Estimates from a network trained on simulations for known or invented materials:

P-4m2 AlGaAs2(112) [zincblende (110)] on F-43m ErNiSb(110); ML-r²SCAN+rVV10 with HSE06 band edges (remark: 4f levels left out); valence offset (film less substrate) -0.7 eV
rhombohedral SrCN2(01-12) on top of orthorhombic BaZnF4(010); ML-r²SCAN+rVV10 with HSE06 band edges; valence offset (film less substrate) 4.0 eV
orthorhombic SrBi2Ta2O9(100) on top of rhombohedral NdAlO3(01-12); ML-r²SCAN+rVV10 with HSE06 band edges (remark: 4f levels left out); valence offset (film less substrate) -0.6 eV
rock-salt LiI(100) on top of tetragonal Ga2AsP(100) [zincblende (110)]; ML-r²SCAN+rVV10 with HSE06 band edges; valence offset (film less substrate) -1.5 eV